Machine-learned estimates follow: all values approximate what the named method would give, and none is a calculation or measurement. Some random noise has been added.

For reference, the ML-estimated HSE06 neutral-pair binding energy (positive when the pair is more stable than its separate neutral parts) for the first-neighbour pair formed by Pd on the Mg sublattice and a single B interstitial in MgO is 4.1 eV.
The ML-estimated HSE06 data give the complex binding energy (sum of the two neutral formation energies minus that of the neutral pair) for a complex of Re occupying one In site and one Be atom in place of a host In atom at nearest-neighbour separation in In0.5Ga0.5As, with In and Ga in alternate (001) planes (the real alloy is mostly random) as 0.3 eV.
This section concerns a defect pair in GaP (F-43m) with an extra B atom between lattice sites next to substitutional S on the P site, whose association energy (energy released on pairing, with all species neutral) in ML-estimated HSE06 is 1.09 eV.
For reference, the ML-estimated r2SCAN relaxed separation energy per unit area for the Cr(110)/VN(110) (rock salt structure) boundary decorated with S at a coverage of 1/2 ML (remark: not checked against measurements) is about 0.9 J/m².
The interface segregation energy obtained with ML-estimated r2SCAN for Mg (hcp) on Si(110) with a single Ta interstitial at the interface (remark: an idealized interface) is -1.8 eV.
With exchange and correlation described by ML-estimated HSE06, the defect-pair binding energy for Si occupying one Al site directly beside Ge occupying one Al site in wurtzite AlN (remark: all defects neutral) is about 0.6 eV.
What does ML-estimated r2SCAN give for the segregation energy of the PtSi/Ge(111) interface with one N atom in an interstitial position (remark: an idealized interface)? -1.52 eV.
Estimated relaxed separation work (lower of the values for leaving the impurity on the film or on the substrate) for Au(001) in contact with Al-ended Nb2AlC(0001) (211 MAX structure) across an interface containing an amount of N equivalent to 1/2 ML (remark: this method has passed no lab check, and failed one on pairs that react) (ML-estimated r2SCAN+rVV10): 2.7 J/m².
The ML-estimated HSE06 trap binding energy (last interstitial only, all species neutral, positive if trapped) for the complex formed when a single F interstitial joins a cluster of two C substituted next to a vacancy in germanium is 2.03 eV.
For the defect-pair binding energy (all species neutral, positive for attraction) for substitutional Zr and a monovacancy side by side in diamond, the ML-estimated HSE06 value is 8.70 eV.
The ML-estimated HSE06 prediction for the interstitial trapping energy (energy before capture minus energy after, neutral charge states throughout) of the Hf interstitial attached to the vacancy-centred Si4V cluster in Ge (Fd-3m) is 3.5 eV.
ML-estimated HSE06 | Al at an interstitial site and the Fe_i defect in adjacent positions in the zinc-blende CdTe lattice | pair dissociation energy (energy needed to split the neutral pair into isolated neutral defects) | about 2.0 eV
